A fitted model's guesses for materials that may not exist:

With ML-r²SCAN with hybrid band edges, we obtain for amorphous B0.6Si0.4O1.7 on InGaP2 (remark: a learned potential made the glass; this method failed a lab check) a ΔE_c (B0.6Si0.4O1.7 relative to InGaP2) of 4.30 eV.
Calculations on La2O16Ag (P63/mmc, #194) with ML-DFT (r2SCAN) yield a predicted band gap E_g of 0.00 eV.